README: all listed values are machine-learned estimates of what the stated method would give and should not be cited as calculations or measurements. Some random noise has been added.

With estimated HSE06, the E_bind (positive means attraction) for neutral pair from neutral constituents for the Cd–Na complex (Cd_Ge–Na_Si) in zinc-blende SiGe (ordered alloy phase) is about 1.3 eV.
Based on estimated HSE06, the binding energy of the complex for neutral pair from neutral constituents (energy cost of separating the pair) for In_Ge-Cd_Ge in zincblende SiGe (F-43m, No. 216, atomically ordered alloy) is estimated at 0.53 eV.
Method: estimated HSE06; property: stepwise interstitial binding energy; structure: one Au atom in an interstitial position attached to the P2V cluster in diamond-cubic Ge (remark: all defects neutral); value: about 4.3 eV.
Method: estimated HSE06; property: binding energy (positive if they attract) (between neutral defects); structure: Y on Si's site next to interstitial Co in diamond cubic Si (Fd-3m); value: about 2.1 eV.
Method: estimated HSE06; property: vacancy-dopant cluster binding energy (amount by which the neutral cluster lies below all its isolated neutral parts); structure: a single ZnBV defect in diamond-cubic germanium; value: 1.2 eV.
The predicted interstitial trapping energy (energy before capture minus energy after, neutral charge states throughout) for the complex formed when one Zn atom in an interstitial position joins a monovacancy with four B substituted in its first shell in diamond cubic Si (Fd-3m), using estimated HSE06, is 4.1 eV.
For a defect pair of a substitutional S impurity at the Ge site and a substitutional S impurity at the Si site (SGe–SSi) in zincblende SiGe (F$\bar{4}$3m, compositionally ordered alloy), the binding energy (positive if they attract) (between neutral defects) at the estimated HSE06 level of theory is about 2.5 eV.
Turning to a vacancy whose nearest neighbours include two Al in diamond-cubic germanium after capturing a single H interstitial (remark: all defects neutral), the estimated HSE06 interstitial-to-cluster binding energy amounts to 2.4 eV.
In the estimated HSE06 description of a Mn–Sc defect pair (Mn_Ge–Sc_i) in zinc-blende SiGe (compositionally ordered alloy), the binding energy E_b for neutral pair from neutral constituents (energy released on pairing) is about 2.60 eV.
The table lists the estimated HSE06 incremental interstitial binding energy for interstitial W attached to the vacancy-dopant cluster C2V in Si (silicon) (remark: all defects neutral) as 3.8 eV.
Using estimated HSE06, we find that the binding energy of the complex (energy cost of separating the pair) for neutral defects for interstitial Nb next to interstitial Zn in zinc-blende SiGe (F-43m, an ordered alloy) is about 1.00 eV.
The estimated HSE06 binding energy (positive if they attract) (between neutral defects) for the (Ni_Ge–W_Si) defect complex in zinc-blende Si0.5Ge0.5 (F-43m, an ordered alloy) is about 1.2 eV.
Estimated HSE06 predicts the association energy for neutral defects (positive means attraction) for Na on Ge's site next to interstitial Al in zinc-blende SiGe (F-43m, an ordered alloy) to be about 4.7 eV.
The estimated HSE06 value of the pair binding energy for neutral pair from neutral constituents (energy cost of separating the pair) for the H_i–Cl_i pair in α-germanium is 1.0 eV.
For a Sc dopant on a Ge site paired with interstitial H (Sc_Ge–H_i) in zinc-blende SiGe (chemically ordered alloy), the pairing energy for neutral defects (> 0 is attractive) at the estimated HSE06 level of theory is 2.01 eV.
Density functional theory with estimated HSE06 puts the pairing energy (neutral defects, energy released on pairing) for the vacancy-F pair (V_Ge–F_Si) in zincblende SiGe (an ordered alloy) at 1.4 eV.
The estimated HSE06 result for the association energy for neutral pair from neutral constituents (positive = bound) of a Pd_Ge-W_Ge pair in zinc blende Si₀.₅Ge₀.₅ (ordered alloy structure) is 0.3 eV.
As for a defect pair of Au on a lattice site and an interstitial Fe atom in diamond-cubic Ge (Fd-3m, #227), the binding energy of the complex for neutral pair from neutral constituents (isolated defects minus complex) with estimated HSE06 comes out at 1.1 eV.
